These calculated values have been blurred a little, so none is exact

Formula & Symmetry & Case & Method & Remark & Result \\
\hline
3C-carborundum & - & vacancy-O pair (V$_{Si}$–O$_{C}$) & approximate HSE06 & v_Si can rearrange into a lower defect & complex binding energy (positive means attraction) for O$_{C}$[0] + V$_{Si}$[-] ⇌ (O$_{C}$–V$_{Si}$)[-] 4.64 eV \\
monoclinic hafnium(IV) oxide & P2$_{1}$/c & Ti substitutional on Hf & approximate HSE06 & - & acceptor level (0/-) above E$_{v}$ 3.88 eV \\